# Values estimated by a neural network for real and hypothetical materials (not first-principles results)

Q: What does ML-r²SCAN give for the cubic BaAu4Sn12 (310) surface [Im-3]?
A: The surface energy is 0.63 J/m².

Task: estimate the ML-r2SCAN+U result for CeV3Fe4O12 [Im-3].
Answer: formation energy -2.31 eV per atom

Task: estimate the ML-r²SCAN result for orthorhombic Cs2KAuGe4 [Pmmn].
Answer: electron effective mass 0.49 electron masses

Q: What does ML-r2SCAN+rVV10 give for Pt(111) on Si-ended Ti3SiC2(0001) (312 MAX structure) (remark: this method failed a lab check)?
A: The work of separation is 4.63 J/m².

Q: What does an ML model of a dielectric-dependent hybrid + spin-orbit coupling give for the β-Al0.75Ga1.25O3/β-Al0.5In0.5GaO3 heterojunction on a (010) β-Al0.5Ga1.5O3 substrate (remark: this method failed a lab check)?
A: The electron barrier from the first layer into the second is -0.97 eV.

Task: estimate the ML-r2SCAN+rVV10 result for orthorhombic AcPtSn [Imma].
Answer: formation energy -1.01 eV per atom

Task: estimate the ML-r²SCAN result for a V_Mg^0 center in trigonal MgZn2As2 [P-3m1] (Mg-rich limit).
Answer: formation energy 1.83 eV

Task: estimate the ML-r2SCAN with HSE06 band edges result for interstitial O in Ti7ZrO16 [R-3m] (remark: further charges may be stable).
Answer: transition level above valence band (+1/0) 1.22 eV

Task: estimate the ML-r2SCAN+rVV10 with HSE06 band edges result for monolayer SnO on TaC(100) (remark: this method failed a lab check).
Answer: electron barrier 1.30 eV

Task: estimate the ML-RPBE result for the hexagonal Y2AlSb (10-10) surface [P63/mmc].
Answer: adsorption energy of O by RPBE -2.31 eV

Q: What does ML-r2SCAN with HSE06 band edges give for interstitial H in AgCuGa2O4 [P-6m2] (in the growth that favours it most) (remark: further charges may be stable)?
A: The formation energy with Fermi level in mid gap is 1.64 eV.

Task: estimate the ML-r²SCAN result for Zr2Pd2InSb [I-42d].
Answer: static dielectric constant 23.6

Task: estimate the ML-r2SCAN with HSE06 band edges result for a V_H center in monoclinic HErS2 [C2/c] (in the growth limit that most favours this defect) (remark: further charges may be stable).
Answer: formation energy with Fermi level in mid gap 0.58 eV

Task: estimate the ML-r²SCAN result for monoclinic SrMo2O7 [P21/m].
Answer: hole mass 7.0 m_e

Q: What does ML-r²SCAN give for monoclinic Ba8Ag2In [C2/m]?
A: The formation energy is -0.17 eV per atom.

Q: What does ML-r2SCAN+rVV10 give for a-Ga0.46Zr0.28B0.15La0.11O0.8N0.56 (remark: a learned potential made the glass)?
A: The density is 5.16 g/cm³.